Calculated results with some random noise added

- monoclinic zirconium oxide, Nb atom occupying a Zr lattice site neighboring the H interstitial: approximate HSE06 hybrid DFT association energy (> 0 is attractive) for Nb_Zr⁰ + Hᵢ⁻ → (Nb_Zr-Hᵢ)⁻ 0.61 eV